Surrogate-model predictions

According to surrogate r2SCAN+rVV10, PdCu₃(111) (Pm-3m) on YNiBi(110) (F-43m) (remark: this method failed a lab check: work of separation) has a work of separation per unit area of 2.4 J/m^2.
At the surrogate r2SCAN+rVV10 level, Cmcm SrSn(010) on P213 RuGe(110) (remark: this method failed a lab check: work of separation) shows a work of separation per unit area of 1.5 J/m^2.
At the surrogate r2SCAN+rVV10 level, Ta₅Ge₃(110) (I4/mcm) on YRh₂(110) (Fd-3m) shows a work of separation per unit area of 4.8 J/m^2.
At the surrogate r2SCAN+rVV10 level, Ca(001) in contact with B-terminated HfB₂(0001) (remark: this method has passed no lab check, and failed one on pairs that react) shows an interface separation energy of 3.6 J/m^2.
At the surrogate r2SCAN+rVV10 level, V₃Sb(110) (Pm-3n) on LaInO₃(100) (Pnma) (remark: this method failed a lab check: work of separation) shows a work of separation per unit area of 3.3 J/m^2.
According to surrogate r2SCAN+rVV10, Ti₃AlN(100) (Pm-3m) on Nb₃B₂(100) (P4/mbm) has a work of separation per unit area of 3.8 J/m^2.
According to surrogate r2SCAN+rVV10, GeTe(100) (Fm-3m) on NbFeSb(100) (F-43m) has a work of separation per unit area of 2.1 J/m^2.
At the surrogate r2SCAN+rVV10 level, YAg(110) (Pm-3m) on BaMoO₄(101) (I4₁/a) (remark: this method failed a lab check: work of separation) shows a work of separation per unit area of 1.3 J/m^2.
According to surrogate r2SCAN+rVV10, Sb(0001) in contact with MoC(10−10) (remark: this method has passed no lab check, and failed one on pairs that react) has an interface separation energy of 1 J/m^2.
According to surrogate r2SCAN+rVV10, SrPd₂(111) (Fd-3m) on PaIr₃(111) (Pm-3m) has a work of separation per unit area of 3.2 J/m^2.
According to surrogate r2SCAN+rVV10, Sb₂Te(0001) (P-3m1) on HfGe₂(021) (Cmcm) has a work of separation per unit area of 0.7 J/m^2.
At the surrogate r2SCAN+rVV10 level, YSi₂(103) (I4₁/amd) on RuAl(110) (Pm-3m) shows a work of separation per unit area of 3.3 J/m^2.
At the surrogate r2SCAN+rVV10 level, Ta(110) (Im-3m) on RuAl₂(001) (Fddd) (remark: this method failed a lab check: work of separation) shows a work of separation per unit area of 4.3 J/m^2.
At the surrogate r2SCAN+rVV10 level, R-3m Sb(01-15) on Im-3m Mo(100) shows a work of separation per unit area of 3.2 J/m^2.
At the surrogate r2SCAN+rVV10 level, W(111) (Pm-3n) on Ho(0001) (P6₃/mmc) shows a work of separation per unit area of 4.2 J/m^2.
At the surrogate r2SCAN+rVV10 level, V₈N(100) (P4₂/mnm) on PaAs(100) (Fm-3m) shows a work of separation per unit area of 3.6 J/m^2.
At the surrogate r2SCAN+rVV10 level, PtGe(001) (Pnma) on LaZn(110) (Pm-3m) shows a work of separation per unit area of 2.5 J/m^2.
At the surrogate r2SCAN+rVV10 level, FeS₂(100) (Pa-3) on BiO₂(100) (C2/c) shows a work of separation per unit area of 0.5 J/m^2.
According to surrogate r2SCAN+rVV10, YNi₂(100) (Fd-3m) on Ta₂Si(101) (I4/mcm) has a work of separation per unit area of 3.8 J/m^2.
At the surrogate r2SCAN+rVV10 level, Ni₂Ge(001) (Pnma) on IrSi(101) (Pnma) shows a work of separation per unit area of 3.6 J/m^2.
According to surrogate r2SCAN+rVV10, Fm-3m Ni(111) on P21/c MoO2(10-1) has a work of separation per unit area of 1.8 J/m^2.
According to surrogate r2SCAN+rVV10, P-62m TaN(11-20) on Im-3m W(100) has a work of separation per unit area of 4.3 J/m^2.
At the surrogate r2SCAN+rVV10 level, Co₂Si(101) (Pnma) on YGa₂(10-11) (P6/mmm) shows a work of separation per unit area of 3.4 J/m^2.
At the surrogate r2SCAN+rVV10 level, Be(10-10) (P6₃/mmc) on InN(0001)A (P6₃mc) (remark: this method failed a lab check: work of separation) shows a work of separation per unit area of 3.1 J/m^2.